* CaNb2O3(PO4)2 in Pm-3m, at 300 K: ML-DFT (r2SCAN) upper cut-off frequency enclosing 90% of the integrated spectral thermal conductivity κ(ω) 313 1/cm